Estimated by a model fitted to DFT

| Compound | Case | Method | Pairing energy for La_Si[-1] + Sc_C[-1] -> (La_Si–Sc_C)[-2] (> 0 is attractive) [eV] |
|---|---|---|---|
| 4H-SiC | Sc–La complex (Sc_C–La_Si) | ML-HSE06 | 0.07 |